Machine-learning estimates, not calculations

ML-HSE gives diffusion of the Se_{O}-Va_{O} complex in HfO₂ [No. 14] (monoclinic, q=+2) a migration barrier of 2.85 eV.